Rough figures, taken from calculations and perturbed at random

At the approximate hybrid DFT (HSE06) level, a nitrogen–nitrogen defect pair (N_{O}–N_{O}) in o-hafnia (Pca21, no. 29) shows a transition level above valence band (+3/+2) of 1.55 eV.

According to approximate hybrid DFT (HSE06), a scandium–silicon defect pair (Sc_{Hf}–Si_{Hf}) in HZO (HfZrO4) (Pc, no. 7) (ordered alloy) has a transition level above valence band (0/-1) of 1.27 eV.

At the approximate hybrid DFT (HSE06) level, a hydrogen–oxygen defect pair (H_{i}–O_{i}) in 4H-silicon carbide shows a transition level above valence band (+1/-1) of 2.73 eV.

At the approximate hybrid DFT (HSE06) level, a carbon–carbon defect pair (C_{O}–C_{O}) in alpha-aluminum oxide (R-3c, no. 167) (remark: a level of C_O–C_O may be missing) shows a transition level above valence band (+2/+1) of 3.28 eV.